Output of a DFT surrogate for materials that may not exist (not calculations)

Compound; Symmetry; Method; Estimated band gap [eV]
Ca15Cu8Ni3O26; P21212; ML-HSE06; 2.78
LaAg2Sb2; #1; ML-HSE06; 0.00
Li2SrGeS4; #195; ML-HSE06; 3.87
Al2TeSe2; I41md; ML-G0W0 with spin-orbit coupling; 3.81
Cs2SrSiSn4; #112; ML-GW (G₀W₀@r²SCAN); 1.25
Sr8Mn3N9; #14; ML-G0W0 with spin-orbit coupling; 1.03
MgZrWO6; #102; ML-HSE06; 3.93
CuMg2InS4; Pmn21; ML-HSE06; 2.45
KCoCl3; #194; ML-HSE06; 4.24
Ti6Cs2O; #139; ML-HSE06; 0.00
Yb2MgSe4; #227; ML-HSE06; 1.54
Ra2Sr2Ag3CoO12; #6; ML-HSE06; 0.09
Cu3WSe5; #8; ML-HSE06; 0.00
Mg3B4O; #164; ML-HSE06; 0.00
Pd8In2Se; #123; ML-HSE06; 0.00
C12H16Cs2N12O16Ca; #12; ML-HSE06; 6.39